SnTl(100) (Fm-3m)
functional: ML-r2SCAN+rVV10
surface energy per unit area: 0.48 J m-2

TbAuGe (P63cm), (11-20) surface
functional: ML-r²SCAN
surface energy per unit area: 1.28 J m-2

SrGe2O5 (Pnma), (010) surface
functional: ML-r²SCAN
surface energy per unit area: 0.70 J m-2

RbNaHg4 (P6/mmm), (11-21) surface
functional: ML-r²SCAN
surface energy per unit area: 0.28 J m-2

Ag2CdSiTeSe3 (Cm), (13-1) surface
functional: ML-r2SCAN+rVV10
surface energy per unit area: 0.45 J m-2

Na2Sc3N4(0001) (P-3m1)
functional: ML-r²SCAN
surface energy per unit area: 0.27 J m-2

AgAlO3(110) (F-43m)
functional: ML-r²SCAN
surface energy per unit area: 0.80 J m-2

Zn11In3(101) (Immm)
functional: ML-DFT-LDA
surface energy per unit area: 0.73 J m-2